Task: estimate the ML-DFT-r2SCAN result for YPd3 on ZnO(10-10).
Answer: energy per unit interface area -0.57 J/m2

Task: estimate the ML-DFT-r2SCAN result for CdZnTe2(110) with a NbRh3 overlayer.
Answer: energy per unit interface area 1.06 J/m2